Output of a DFT surrogate for real and hypothetical materials.

At the ML-r2SCAN meta-GGA level, the SiO2–CoZr interface (remark: a learned potential made the glass) shows a work of separation with slabs frozen at the interface geometry of 2.2 J/m2.

At the ML-r2SCAN meta-GGA level, largely disordered Zr3Y on amorphous ZrO2 with 7 O/nm² between them (remark: a learned potential made the glass) shows a work of separation with slabs frozen at the interface geometry of 3.6 J/m2.

According to ML-r2SCAN meta-GGA, the HfO2–crystalline NiTi interface, with 4.5 O/nm² at the interface (remark: a learned potential made the glass) has a work of separation with slabs frozen at the interface geometry of 4.0 J/m2.

According to ML-r2SCAN meta-GGA, the Al2O3–Sr3Nb interface (remark: a learned potential made the glass) has a work of separation with slabs frozen at the interface geometry of 2.6 J/m2.

At the ML-r2SCAN meta-GGA level, the Al2O3–MnTi interface (remark: a learned potential made the glass) shows a work of separation with slabs frozen at the interface geometry of 3.3 J/m2.

According to ML-r2SCAN meta-GGA, the Al2O3–crystalline Zn interface (remark: a learned potential made the glass) has a work of separation with slabs frozen at the interface geometry of 0.6 J/m2.

According to ML-r2SCAN meta-GGA, the Al2O3–Sb3Pt interface (remark: a learned potential made the glass) has a work of separation with slabs frozen at the interface geometry of 0.2 J/m2.

According to ML-r2SCAN meta-GGA, Ca on amorphous Al2O3 (remark: a learned potential made the glass) has a work of separation with slabs frozen at the interface geometry of 2.8 J/m2.

According to ML-r2SCAN meta-GGA, the ZrO2–crystalline V3MoN4 interface (remark: a learned potential made the glass) has a work of separation with slabs frozen at the interface geometry of 2.0 J/m2.

At the ML-r2SCAN meta-GGA level, the ZrO2–Pd3Nb interface (remark: a learned potential made the glass) shows a work of separation with slabs frozen at the interface geometry of 1.7 J/m2.

At the ML-r2SCAN meta-GGA level, the HfO2–MgNi interface, with 7 O/nm² at the interface (remark: a learned potential made the glass) shows a work of separation with slabs frozen at the interface geometry of 3.6 J/m2.

At the ML-r2SCAN meta-GGA level, NiRh on amorphous SiO2 (remark: a learned potential made the glass) shows a work of separation with slabs frozen at the interface geometry of 0.7 J/m2.

At the ML-r2SCAN meta-GGA level, the HfO2–Nb3Re interface, with 7 O/nm² at the interface (remark: a learned potential made the glass) shows a work of separation with slabs frozen at the interface geometry of 3.4 J/m2.

At the ML-r2SCAN meta-GGA level, the SiO2–Mo3Tl interface (remark: a learned potential made the glass) shows a work of separation with slabs frozen at the interface geometry of 0.3 J/m2.

At the ML-r2SCAN meta-GGA level, the HfO2–Pd3Cr interface, with 2 O/nm² at the interface (remark: a learned potential made the glass) shows a work of separation with slabs frozen at the interface geometry of 2.3 J/m2.

According to ML-r2SCAN meta-GGA, the Al2O3–Ni3Si interface (remark: a learned potential made the glass) has a work of separation with slabs frozen at the interface geometry of 1.3 J/m2.

At the ML-r2SCAN meta-GGA level, the ZrO2–crystalline MoV interface (remark: a learned potential made the glass) shows a work of separation with slabs frozen at the interface geometry of 3.2 J/m2.

At the ML-r2SCAN meta-GGA level, the HfO2–crystalline Nb3Au interface, with 7 O/nm² at the interface (remark: a learned potential made the glass) shows a work of separation with slabs frozen at the interface geometry of 2.9 J/m2.

At the ML-r2SCAN meta-GGA level, Be3Lu on amorphous ZrO2 (remark: a learned potential made the glass) shows a work of separation with slabs frozen at the interface geometry of 3.9 J/m2.

According to ML-r2SCAN meta-GGA, the ZrO2–CrSi interface (remark: a learned potential made the glass) has a work of separation with slabs frozen at the interface geometry of 1.6 J/m2.

At the ML-r2SCAN meta-GGA level, the SiO2–Zr3W interface (remark: a learned potential made the glass) shows a work of separation with slabs frozen at the interface geometry of 3.0 J/m2.

According to ML-r2SCAN meta-GGA, the Al2O3–crystalline ZrC interface (remark: a learned potential made the glass) has a work of separation with slabs frozen at the interface geometry of 1.6 J/m2.

At the ML-r2SCAN meta-GGA level, the HfO2–crystalline Ta3HfN4 interface (remark: a learned potential made the glass) shows a work of separation with slabs frozen at the interface geometry of 1.2 J/m2.

According to ML-r2SCAN meta-GGA, W3Pt on amorphous ZrO2 (remark: a learned potential made the glass) has a work of separation with slabs frozen at the interface geometry of 3.0 J/m2.

According to ML-r2SCAN meta-GGA, the HfO2–largely disordered CrHf interface (remark: a learned potential made the glass) has a work of separation with slabs frozen at the interface geometry of 4.2 J/m2.

According to ML-r2SCAN meta-GGA, the Al2O3–crystalline V3CoN4 interface, with 7 O/nm² at the interface (remark: a learned potential made the glass) has a work of separation with slabs frozen at the interface geometry of 2.8 J/m2.

According to ML-r2SCAN meta-GGA, TiV on amorphous SiO2 (remark: a learned potential made the glass) has a work of separation with slabs frozen at the interface geometry of 3.1 J/m2.

At the ML-r2SCAN meta-GGA level, the Al2O3–Cd3Ca interface (remark: a learned potential made the glass) shows a work of separation with slabs frozen at the interface geometry of 1.6 J/m2.

At the ML-r2SCAN meta-GGA level, the ZrO2–Ir3Cd interface, with 4.5 O/nm² at the interface (remark: a learned potential made the glass) shows a work of separation with slabs frozen at the interface geometry of 2.6 J/m2.

At the ML-r2SCAN meta-GGA level, the HfSiO4–Pb3Ta interface, with 7 O/nm² at the interface (remark: a learned potential made the glass) shows a work of separation with slabs frozen at the interface geometry of 1.6 J/m2.

At the ML-r2SCAN meta-GGA level, the Al2O3–crystalline Pd3WN4 interface (remark: a learned potential made the glass) shows a work of separation with slabs frozen at the interface geometry of 1.4 J/m2.